| compound | space group | method | Fröhlich coupling constant α for holes |
|---|---|---|---|
| Sc$_2$MoO$_6$ | P4$_2$/mnm, tetragonal | ML-r2SCAN meta-GGA | 3.10 |
| GdAg$_5$F$_8$ | I-4m2, tetragonal | ML-r2SCAN meta-GGA | 9.0 |
| TlIF$_6$ | R-3, rhombohedral | ML-r2SCAN meta-GGA | 11.7 |
| BeSnAsP | Cc, monoclinic | ML-r2SCAN meta-GGA | 0.164 |
| ScBr$_3$ | P-31m, trigonal | ML-r2SCAN+rVV10 and r2SCAN | 2.80 |
| Y$_2$O$_2$Se | P-3m1, trigonal | ML-r2SCAN meta-GGA | 1.94 |
| AcAsSe | Pnma, orthorhombic | ML-r2SCAN+rVV10 and r2SCAN | 0.81 |
| Mg2Ge3S8 | R-3m | ML-r2SCAN+rVV10 and r2SCAN | 1.63 |
| Y4CoSc3W4O24 | P1 | ML-r2SCAN+rVV10 and r2SCAN | 6.5 |
| Ca3Al2P4 | Pnma | ML-r2SCAN+rVV10 and r2SCAN | 0.96 |
| Cs2O2H2SCl4 | Cmc21 | ML-r2SCAN meta-GGA | 12.3 |
| Na$_3$Ra$_3$ScP$_4$ | P6$_3$mc, hexagonal | ML-r2SCAN meta-GGA | 1.94 |